Q: What does ML-r2SCAN+rVV10 give for the (11-20) surface of GeSnO3 (R-3)?
A: The tensile surface stress averaged over directions is 0.53 N/m.